# Learned estimates of DFT results for materials that may not exist (not calculations)

(100)-oriented TiSrBaF6 surface in Aea2, from the bulk band edges; ML-r2SCAN+U; ionization potential (IP): 3.00 eV
(131)-oriented TlRbO surface in C2/m, from the bulk band edges; ML-DFT-HSE06; ionization potential (IP): 3.64 eV
(010)-oriented Sr2Ca5Po6TePd surface in P21/c, from the bulk band edges; ML-DFT-HSE06; ionization potential (IP): 4.31 eV
(10-11)-oriented AlSn2CuTe4 surface in P63/m, from the bulk band edges; ML-DFT-HSE06; ionization potential (IP): 4.99 eV
(001)-oriented Cr3ThNaS7 surface in C2/m, from the bulk band edges; ML-DFT-r2SCAN; ionization potential (IP): 3.73 eV
(100)-oriented LiFeSe2O6 surface in P21, from the bulk band edges; ML-r2SCAN+U; ionization potential (IP): 7.92 eV
(104)-oriented InNaSe2 surface in Pmc21, from the bulk band edges; ML-DFT-r2SCAN; ionization potential (IP): 5.62 eV
AlAsSe2S2 in P-1, (001) surface, from the bulk band edges; ML-r2SCAN+rVV10; ionization potential (IP): 6.19 eV